Estimates for ideal, clean interfaces

ML-estimated r2SCAN+rVV10 predicts that WN(10-10) on a SrHfO3(001) substrate (remark: this method failed a lab check: work of separation) has a separation work of 1.4 J m-2.
ML-estimated r2SCAN+rVV10 gives Rh(100) on a LiPd(10-11) substrate a separation work of 3.56 J m-2.
ML-estimated r2SCAN+rVV10 gives CoSn2(110) on a MgSe2(100) substrate (remark: this method failed a lab check: work of separation) a separation work of 1.51 J m-2.
ML-estimated r2SCAN+rVV10 predicts that the AgMg(110)–Sc2O3(110) interface (remark: this method failed a lab check: a work of adhesion's change between two substrates) has an ideal work of separation (W_sep) of 1.35 J m-2.
ML-estimated r2SCAN+rVV10 gives the Zn(0001)–YSi(111) interface (remark: this method has passed no lab check, and failed one on pairs that react) an ideal work of separation (W_sep) of 1.59 J m-2.
ML-estimated r2SCAN+rVV10 predicts that La(111) on SrMoO3(110) (cubic perovskite structure) (remark: this method has passed no lab check, and failed one on pairs that react) has an ideal work of separation (W_sep) of 2.57 J m-2.
ML-estimated r2SCAN+rVV10 predicts that Ba3In2O6(001) on a BeO(10-10) substrate has a separation work of 1.62 J m-2.
ML-estimated r2SCAN+rVV10 gives Ni2In3(10-10) on an Al(111) substrate a separation work of 2.42 J m-2.
ML-estimated r2SCAN+rVV10 gives CoSi(110) on an AlTi4N3(0001) substrate a separation work of 4.34 J m-2.
ML-estimated r2SCAN+rVV10 gives FeSi(100) on a Ca4Al6O13(100) substrate a separation work of 1.4 J m-2.
ML-estimated r2SCAN+rVV10 gives Fm-3m Al(110) on Pnma Pt2Ge3(100) a separation work of 2.83 J m-2.
ML-estimated r2SCAN+rVV10 gives LaCu2(10-11) on a SiO2(100) [I-42d] substrate (remark: this method failed a lab check: work of separation) a separation work of 2.43 J m-2.
ML-estimated r2SCAN+rVV10 gives TbAs(100) on a Ti5Si4(001) substrate a separation work of 1.91 J m-2.
ML-estimated r2SCAN+rVV10 predicts that Ru5Si3(110) on a HoHg(100) substrate has a separation work of 3.9 J m-2.
ML-estimated r2SCAN+rVV10 gives the Ce(001)–Nb-terminated Nb2AlC(0001) interface (remark: this method has passed no lab check, and failed one on pairs that react) an ideal work of separation (W_sep) of 3.39 J m-2.
ML-estimated r2SCAN+rVV10 predicts that AlB2-type YSi2(10-11) on a Na(100) substrate has a separation work of 0.82 J m-2.